Crystal  Space group  Functional  Result
ordered Ba0.25Sr2.5Ca0.25As2  R3  ML-r2SCAN+rVV10  mh* 1.0 m_0
RaSr2CaSe4  P2/m  ML-r2SCAN+rVV10  mh* 0.9 m_0
PdHgF4  Cmmm  ML-r²SCAN  mh* 2.4 m_0
SrScIO6  P312  ML-r²SCAN  mh* 7 m_0
Na8P8O24·6H2O  P-1  ML-r²SCAN  mh* 24 m_0
Zr5Ti2O14  P21/m  ML-r2SCAN+rVV10  mh* 3.1 m_0
Ca3Ce2PuP3N3  Pm  an ML model of a calculation of effective masses (r2SCAN on HSE06's structure, without spin-orbit coupling)  avg. mh* 1.1 m_0
SiC2N6H12F6  C2/m  ML-r2SCAN+rVV10  mh* 4 m_0
SnHf2Ge2O10  P-1  ML-r2SCAN+rVV10, averaged at 300 K  avg. mh* 3 m_0
Fe4CaO8  P-1  ML-r2SCAN+U  mh* 2.9 m_0
MgTlLiF4  P2_1/m  ML-r2SCAN+rVV10  mh* 1.7 m_0
CoKC4O4  C2/c  ML-r²SCAN  mh* 22 m_0
Rb5KTe3  P42/ncm  ML-r2SCAN+rVV10  mh* 6 m_0
Sr2Ge2US5  C2/m  ML-r²SCAN  mh* 2.0 m_0
Ra2Ba2O7  Cmmm  ML-r2SCAN+rVV10  mh* 2.9 m_0
Ru2P3N7  P1  ML-r²SCAN  mh* 3.0 m_0